Predictions of a model fitted to DFT for materials that may not exist

gallium mononitride [Fm-3m], Hg on the Ga site by an ML model of the study of a defect (r²SCAN, against HSE06's band edges, with one trapped carrier's self-interaction removed) (remark: further charges may be stable) => formation energy of the defect with the Fermi level at mid-gap, under growth conditions that favour it 3.67 eV
zirconium oxide [Pca21], Ti on the Zr site by an ML model of the study of a defect (r²SCAN, against HSE06's band edges) (remark: further charges may be stable) => formation energy of the defect with the Fermi level at mid-gap, under growth conditions that favour it 0.75 eV
MgCd3S4 [P-43m], Cd on S's site, in the growth that favours it most by ML-r²SCAN with HSE06 band edges (remark: further charges may be stable) => formation energy with the Fermi level at midgap 1.76 eV
arsenic(III) selenide [P21/c], F on the Se site, in the growth that favours it most by ML-r²SCAN+rVV10 with HSE06 band edges (remark: further charges may be stable) => formation energy with the Fermi level at midgap 1.14 eV
ScNbO4 [I41/a], Bi on O's site, in the growth that favours it most by ML-r²SCAN with HSE06 band edges (remark: further charges may be stable) => formation energy with the Fermi level at midgap 3.45 eV
BaSe2 [C2/c], N on Se's site, in the growth that favours it most by ML-r²SCAN+rVV10 with HSE06 band edges (remark: further charges may be stable) => formation energy with the Fermi level at midgap 4.15 eV
Sn2O3 [R-3], N on O's site, in the growth that favours it most by ML-r²SCAN+rVV10 with HSE06 band edges (remark: further charges may be stable) => formation energy with the Fermi level at midgap 1.45 eV
trigermanium tetranitride [P31c], Dy on the Ge site by an ML model of the study of a defect (r²SCAN, against HSE06's band edges) (remark: further charges may be stable) => formation energy of the defect with the Fermi level at mid-gap, under growth conditions that favour it 2.86 eV
Ca4SrO5 [I4/m], U on the Sr site, in the growth that favours it most by ML-r²SCAN with HSE06 band edges (remark: further charges may be stable) => formation energy with the Fermi level at midgap -1.16 eV
Ba8Ca7CuO16 [Cm], Ca on the Ba site, in the growth that favours it most by ML-r²SCAN with HSE06 band edges (remark: further charges may be stable) => formation energy with the Fermi level at midgap 0.07 eV
BaSr2Li6Si3Se12 [R3], B on Si's site, in the growth that favours it most by ML-r²SCAN with HSE06 band edges (remark: further charges may be stable) => formation energy with the Fermi level at midgap 0.49 eV
SrCaMgP2 [Cmc21], H at an interstitial site by an ML model of the study of a defect (r²SCAN+rVV10, against HSE06's band edges) (remark: further charges may be stable) => formation energy of the defect with the Fermi level at mid-gap, under growth conditions that favour it 1.12 eV
TmBiTe3 [R3m], B at an interstitial site, in the growth that favours it most by ML-r²SCAN+rVV10 with HSE06 band edges (remark: further charges may be stable) => formation energy with the Fermi level at midgap 3.10 eV
BiAsO4 [P21/c], N on O's site, in the growth that favours it most by ML-r²SCAN with HSE06 band edges (remark: further charges may be stable) => formation energy with the Fermi level at midgap 2.89 eV
CuZn3InS5 [P1], vanadium on the In site, in the growth that favours it most by ML-r²SCAN with HSE06 band edges (remark: further charges may be stable) => formation energy with the Fermi level at midgap 0.72 eV
Bi6TeO12 [R-3], P on the O site, in the growth that favours it most by ML-r²SCAN+rVV10 with HSE06 band edges (remark: further charges may be stable) => formation energy with the Fermi level at midgap 7.12 eV
Ga6Se7 [P-3], Sb on Se's site, in the growth that favours it most by ML-r²SCAN+rVV10 with HSE06 band edges (remark: further charges may be stable) => formation energy with the Fermi level at midgap 0.74 eV
MgCd4S5 [R3m], N on the S site, in the growth that favours it most by ML-r²SCAN+rVV10 with HSE06 band edges (remark: further charges may be stable) => formation energy with the Fermi level at midgap 2.70 eV
barium carbonate [Pmmn], La on the Ba site, in the growth that favours it most by ML-r²SCAN with HSE06 band edges (remark: further charges may be stable) => formation energy with the Fermi level at midgap 0.36 eV
selenious anhydride [P21/c], Na at an interstitial site by an ML model of the study of a defect (r²SCAN, against HSE06's band edges, with one trapped carrier's self-interaction removed) (remark: further charges may be stable) => formation energy of the defect with the Fermi level at mid-gap, under growth conditions that favour it 1.45 eV
wurtz-kesterite Ag2ZnSiS4, Zn-site vacancy, in the growth that favours it most by ML-r²SCAN with HSE06 band edges (remark: further charges may be stable) => formation energy with the Fermi level at midgap 0.38 eV
MgC20N2F28 [P-1], B on C's site by an ML model of the study of a defect (r²SCAN+rVV10, against HSE06's band edges) (remark: further charges may be stable) => formation energy of the defect with the Fermi level at mid-gap, under growth conditions that favour it 3.51 eV
BaSrLi8N4 [Immm], O on the N site, in the growth that favours it most by ML-r²SCAN with HSE06 band edges (remark: further charges may be stable) => formation energy with the Fermi level at midgap 0.08 eV
Zn5SrO6 [C2/m], Zn-site vacancy, in the growth that favours it most by ML-r²SCAN with HSE06 band edges (remark: further charges may be stable) => formation energy with the Fermi level at midgap 1.77 eV